Estimates for ideal, clean interfaces

With estimated r²SCAN+rVV10, we obtain for P6/mmm YSi2(11-20) with a Pbcn Mo2C(101) overlayer a work of separation of 3.46 J m-2.
Calculations on the CuPd(110)–bismite-structured Bi2O3(010) interface with estimated r²SCAN+rVV10 (remark: this method failed a lab check: a work of adhesion's change between two substrates) yield a work of separation of 0.91 J m-2.
Calculations on Pa-3 RuTe2(110) with a P63/mmc Co(0001) overlayer with estimated r²SCAN+rVV10 (remark: this method failed a lab check: work of separation) yield a work of separation of 2.06 J m-2.
With estimated r²SCAN+rVV10, we obtain for Fm-3m Ac(110) on Pm-3m HoRh(111) a work of separation of 2.72 J m-2.